Formula & Space group & Case & Functional & Remark & Result \\
\hline
Tl2CuVSe4 & C2 & (101) surface & ML-r²SCAN+rVV10 & - & ionization energy 5.01 eV \\
Immm RbO(001) on R-3m SnSb2Te4(0001) & - & - & ML-r²SCAN+rVV10 with HSE06 band edges & - & valence offset (film less substrate) -0.25 eV \\
tetragonal Li3La3Bi2Sb12 & P4/nmm & - & ML-DFT (r2SCAN) & - & estimated band gap 0.00 eV \\
ZrZnNiGe2 & P21/c & - & ML-DFT (r2SCAN) & - & phonon-limited resistivity at 300 K 36.3 μΩ cm \\
trigonal Hf3VTe6 & P-31m & (2-1-12) surface & ML-DFT (PBEsol) & - & surface energy 0.54 J/m² \\
monoclinic Fe2V(PO4)3 & C2/c & - & ML-r²SCAN+U & without LO-TO splitting & highest zone-center phonon 1195 cm⁻¹ \\
orthorhombic LaPtO3 & Ima2 & (211) surface & ML-DFT (r2SCAN) & - & work function 4.81 eV \\
Mo3Ga on top of 3C-SiC (100) & - & - & ML-r²SCAN with HSE06 band edges & this method failed a lab check & electron barrier 0.51 eV \\